LaPd2Al2(001) surface (space group P4/nmm)
functional: ML-RPBE
*CO adsorption energy ΔE from RPBE: -1.24 eV

PdIr2AlSb2(112) surface (space group I-42d)
functional: ML-r2SCAN+rVV10
surface energy per unit area: 1.42 J/m^2

Zr5Si3 on GaP(110)
functional: ML-r2SCAN
interfacial energy: 0.16 J/m^2

amorphous P37Ge28Te35
functional: ML-r2SCAN with HSE06's shift
remark: a learned potential made the glass; this method failed a lab check
estimated optical band gap (Tauc): 0.43 eV

amorphous Al66Sc34 oxynitride with 43% N
functional: ML-r2SCAN with HSE06's shift
remark: a learned potential made the glass; this method failed a lab check
estimated optical band gap (Tauc): 4.15 eV

Li5AgTa2Te8 (space group I-4m2)
functional: ML-G0W0 with spin-orbit coupling
estimated band gap Eg: 2.50 eV

CaCoScSe3 (space group P2_1/m)
functional: ML-r2SCAN
ε(0): 19.0

β-Al0.75In0.5Ga0.75O3/β-AlIn0.25Ga0.75O3 on β-Al1.25In0.25Ga0.5O3(001)
functional: an ML model of a dielectric-dependent hybrid + SOC
remark: this method failed a lab check
conduction band offset of β-AlIn0.25Ga0.75O3 with respect to β-Al0.75In0.5Ga0.75O3: 0.54 eV